A fitted model's guesses for known or invented materials:

ML-BEEF-vdW, on RPBE's structures run on AgPdTh (130) surface [Cmcm] finished: BEEF-vdW adsorption energy of CO = -1.4 eV
ML-r²SCAN run on LaPt/amorphous HfO2 (remark: a learned potential made the glass; this method failed a lab check) finished: Φ_m,eff = 3.4 eV
ML-r²SCAN+U+rVV10 run on Co3Cu4YO12 [Im-3] finished: bulk elastic modulus = 236 GPa
ML-r²SCAN run on Ga8V4DyNa (01-15) surface [R-3m] finished: surface energy σ = 1.3 J/m2